Properties predicted by machine learning for materials that may not exist (not calculations)

formula & functional & density [g/cm³] \\
\hline
amorphous Al53Si34Sr13 oxide & an ML model of a learned potential & 2.86 \\